Crystal & Space group & Case & Theory & Work function [eV] \\
\hline
Mn13Ge2 & C2/m & (11-2) surface & ML-r2SCAN meta-GGA & 4.3 \\
(0001) Ni2InRhO6 surface & No. 146 & - & ML-r2SCAN meta-GGA & 5.2 \\